# Neural-network predictions for known or invented materials (not first-principles results)

Task: estimate the ML-r2SCAN+rVV10 result for C8H10Hf4OSe2 (P2_1, #4).
Answer: transverse sound speed 1.84 km/s